Learned estimates of DFT results for materials that may not exist (not calculations)

Task: estimate the ML-r²SCAN result for a neutral Bi vacancy in CaBi2 (C2/c) (Bi-rich).
Answer: formation energy 0.53 eV

Q: What does ML-r²SCAN give for Ca2Ni2Zn(001) (#15)?
A: The WF is 2.82 eV.

Task: estimate the ML-r²SCAN result for Co6FeCuB4(001) (#6).
Answer: specific surface energy 2.68 J/m^2

Task: estimate the ML-HSE result for InHg3BS6 (#146).
Answer: predicted VBM–CBM gap 1.81 eV

Task: estimate the ML-r2SCAN+rVV10 result for TlErP2Se6 (#4) (remark: without LO-TO splitting).
Answer: top zone-centre optical mode 502 cm⁻¹

Task: estimate the ML-r2SCAN+rVV10 with HSE06 band edges result for Fm-3m NaBr(100) on P42/mnm ZnF2(100).
Answer: valence band offset ΔEv (positive if lower in ZnF2) 2.47 eV

Task: estimate the ML-r2SCAN+rVV10 result for InGa2P3(110) (#9).
Answer: specific surface energy 0.96 J/m^2

Task: estimate the ML-r2SCAN+rVV10 with HSE06 band edges result for Mg(0001) on CaF2(111) (fluorite structure).
Answer: ΦBn 2.46 eV